# ML estimates for materials that may not exist (not calculations)

Cu3Au(111) on ZrO2(210) (polar orthorhombic hafnia structure) by ML-r²SCAN+rVV10 (remark: this method failed a lab check) → ideal work of separation 1.1 J/m^2